Surrogate-model predictions

Crystal & Theory & Remark & Result \\
\hline
I4/mcm W2B(001) on P4/mbm V3B2(201) & ML-estimated r2SCAN+rVV10 & - & ideal work of separation (W$_{sep}$) 6.08 J/m² \\
I4/mmm NbGa$_3$(001)/P2$_1$/c Pd$_7$Se$_2$(10$\bar{1}$) stack & ML-estimated r2SCAN+rVV10 & - & ideal work of separation (W$_{sep}$) 3.17 J/m² \\
P6$_3$/mmc LiNbO$_2$(0001)/R$\bar{3}$m YOF(0001) stack & ML-estimated r2SCAN+rVV10 & - & ideal work of separation (W$_{sep}$) 0.6 J/m² \\
P6/mmm NbAu$_2$(11$\bar{2}$0)/Fm$\bar{3}$m Ca(100) stack & ML-estimated r2SCAN+rVV10 & - & ideal work of separation (W$_{sep}$) 2.47 J/m² \\
P6$_3$/mmc Ti$_2$AlC(0001)/Fd$\bar{3}$m HfMo$_2$(111) stack & ML-estimated r2SCAN+rVV10 & - & ideal work of separation (W$_{sep}$) 5.46 J/m² \\
P-4m2 InGaAs2(100) [zincblende (110)] on I4/mmm Cs2HgO2(001) & ML-estimated r2SCAN+rVV10 & - & ideal work of separation (W$_{sep}$) 0.29 J/m² \\
CoAl(110) on SrMoO3(110) (cubic perovskite structure) & ML-estimated r2SCAN+rVV10 & this method has passed no lab check, and failed one on pairs that react & separation work 1.92 J/m² \\
P6/mmm BaAg$_5$(10$\bar{1}$0)/Imma MgB$_7$(011) stack & ML-estimated r2SCAN+rVV10 & this method failed a lab check: work of separation & ideal work of separation (W$_{sep}$) 2.12 J/m² \\
R$\bar{3}$c Al$_2$O$_3$(0001)/R$\bar{3}$ ZnGeO$_3$(0001) stack & ML-estimated r2SCAN+rVV10 & - & ideal work of separation (W$_{sep}$) 2.14 J/m² \\
I$\bar{4}$2d CuBSe$_2$(101)/Amm2 BaTiO$_3$(010) stack & ML-estimated r2SCAN+rVV10 & - & ideal work of separation (W$_{sep}$) 0.93 J/m² \\
Pm$\bar{3}$m PrCd(111)/P4/mmm TaRu(101) stack & ML-estimated r2SCAN+rVV10 & - & ideal work of separation (W$_{sep}$) 2.84 J/m² \\
Pm-3m LaZn(110) on Pm-3m Cu3Au(110) & ML-estimated r2SCAN+rVV10 & - & ideal work of separation (W$_{sep}$) 2.87 J/m² \\
Pm$\bar{3}$m YPt$_3$(110)/Fdd2 Ba$_3$P$_4$(010) stack & ML-estimated r2SCAN+rVV10 & this method failed a lab check: work of separation & ideal work of separation (W$_{sep}$) 2.78 J/m² \\
R$\bar{3}$m As(0001)/Cmce Ga(111) stack & ML-estimated r2SCAN+rVV10 & - & ideal work of separation (W$_{sep}$) 0.79 J/m² \\
I4/mmm In(110)/I$\bar{4}$2d MgGeAs$_2$(110) stack & ML-estimated r2SCAN+rVV10 & this method failed a lab check: work of separation & ideal work of separation (W$_{sep}$) 0.99 J/m² \\
Pm-3m Ca3SnO(110) on P42/mnm SnO2(110) & ML-estimated r2SCAN+rVV10 & - & ideal work of separation (W$_{sep}$) 2.05 J/m² \\
P2$_1$2$_1$2 Pd$_7$Se$_4$(010)/I4/mcm Nb$_5$Si$_3$(100) stack & ML-estimated r2SCAN+rVV10 & - & ideal work of separation (W$_{sep}$) 3.75 J/m² \\
Fm-3m Pt(100) on P6/mmm TaB2(0001) & ML-estimated r2SCAN+rVV10 & - & ideal work of separation (W$_{sep}$) 6.71 J/m² \\
Pnma PdSi(101)/Pm$\bar{3}$m ZrIr$_3$(100) stack & ML-estimated r2SCAN+rVV10 & - & ideal work of separation (W$_{sep}$) 4.4 J/m² \\
Fm$\bar{3}$m Au(100)/P$\bar{4}$m2 AlInAs$_2$(112) [zincblende (110)] stack & ML-estimated r2SCAN+rVV10 & this method failed a lab check: work of separation & ideal work of separation (W$_{sep}$) 1.46 J/m² \\
I4/m Zr$_5$Te$_4$(110)/Pnma SrRuO$_3$(100) stack & ML-estimated r2SCAN+rVV10 & - & ideal work of separation (W$_{sep}$) 1.68 J/m² \\
Au(111) on Sn-terminated SrSnO$_3$(010) & ML-estimated r2SCAN+rVV10 & this method failed a lab check: a work of adhesion's change between two substrates & separation work 1.03 J/m² \\
P4/mmm TiAlN2(001) [rock salt (100)] on Pm-3m PrCd(111) & ML-estimated r2SCAN+rVV10 & - & ideal work of separation (W$_{sep}$) 1.53 J/m² \\
CuPd(110) on BN(0001) (layered boron nitride structure) & ML-estimated r2SCAN+rVV10 & this method failed its lab check & separation work 0.53 J/m² \\